At the ML-r2SCAN level, a (2-15) slab of Cu<sub>3</sub>(AsO<sub>4</sub>)<sub>2</sub> (copper(II) orthoarsenate) (P-1) (from the bulk band edges) shows a valence band maximum below the vacuum level of 6.88 eV.
At the ML-r²SCAN+rVV10 level, the (130) surface of Ra2NiSb2 (Ibam) (from the bulk band edges) shows a valence band maximum below the vacuum level of 2.84 eV.